Predictions of a model fitted to DFT for materials that may not exist:

Task: estimate the ML-HSE06 result for substitutional I on the O site (IO) in niobium indium oxide (NbInO4) in Pna21, no. 33 (remark: further charges may be stable).
Answer: acceptor level (0/-1) above Ev 4.12 eV

Q: What does ML-r²SCAN+rVV10 with HSE06 band edges give for substitutional B on the Hg site (BHg) in Cu2HgPS2Se2 in C2, no. 5 (remark: further charges may be stable)?
A: The acceptor level (0/-1) above Ev is 0.98 eV.

Task: estimate the ML-r²SCAN with HSE06 band edges result for substitutional Hf on the Al site (HfAl) in Al7BN8 in Cm, no. 8 (remark: further charges may be stable).
Answer: acceptor level (0/-1) above Ev 4.69 eV

Task: estimate the ML-HSE06 result for an In vacancy (VIn) in barium strontium indium selenide (BaSrIn2Se5) in I4/mcm, no. 140 (remark: further charges may be stable).
Answer: acceptor level (0/-1) above Ev 0.65 eV

Q: What does ML-DD-RSH-CAM give for Ni on the Ti site (NiTi) in nickel titanium oxide (Ni2Ti3O8) in P4332, no. 212 (remark: further charges may be stable)?
A: The acceptor level (0/-1) above Ev is 1.71 eV.

Q: What does ML-HSE06 give for substitutional Al on the O site (AlO) in N2O6Sr in Pa-3, no. 205 (remark: further charges may be stable)?
A: The acceptor level (0/-1) above Ev is 4.26 eV.

Q: What does ML-r²SCAN with HSE06 band edges give for Re on B's site in RaHf(BO3)2 in R-3c (remark: further charges may be stable)?
A: The acceptor level (0/-1) above Ev is 4.49 eV.

Q: What does ML-r²SCAN with HSE06 band edges give for substitutional Pd on the Si site (PdSi) in sinoite (N2OSi2) (remark: further charges may be stable)?
A: The acceptor level (0/-1) above Ev is 2.39 eV.

Q: What does ML-HSE06 give for substitutional Ga on the Se site (GaSe) in AsSbSeTe2 in R3m, no. 160 (remark: further charges may be stable)?
A: The acceptor level (0/-1) above Ev is 0.07 eV.

Q: What does ML-DD-RSH-CAM give for substitutional Ni on the Bi site (NiBi) in Bi3Co3MgNbTi in Pm, no. 6 (remark: further charges may be stable)?
A: The acceptor level (0/-1) above Ev is 0.36 eV.

Q: What does ML-r²SCAN with HSE06 band edges give for substitutional C on the P site (CP) in LaP6Si2 in Cmc21, no. 36 (remark: further charges may be stable)?
A: The acceptor level (0/-1) above Ev is 0.37 eV.

Q: What does ML-DD-RSH-CAM give for a S vacancy (VS) in copper magnesium indium sulfide (Cu2MgIn2S5) in C2221, no. 20 (remark: further charges may be stable)?
A: The acceptor level (0/-1) above Ev is 2.40 eV.

Q: What does ML-HSE06 give for a native Cd interstitial (Cd_i) in cadmium tin selenide (CdSn2Se3) in Fdd2, no. 43 (remark: further charges may be stable)?
A: The acceptor level (0/-1) above Ev is 0.80 eV.

Task: estimate the ML-r²SCAN with HSE06 band edges result for Ag vacancy in AgBe2GaSe4 in I-42m (remark: further charges may be stable).
Answer: acceptor level (0/-1) above Ev 0.15 eV

Q: What does ML-r²SCAN+rVV10 with HSE06 band edges give for Si vacancy in SiSe2 in P21/c (remark: further charges may be stable)?
A: The acceptor level (0/-1) above Ev is 1.74 eV.

Task: estimate the ML-HSE06 result for substitutional N on the O site (NO) in tetragonal Mg2O4Ti (remark: further charges may be stable).
Answer: acceptor level (0/-1) above Ev 2.06 eV